A (001)-oriented surface of NaTeSb [P4/nmm, #129] was studied in ML-r2SCAN meta-GGA, where its surface formation energy equals 0.15 J/m2.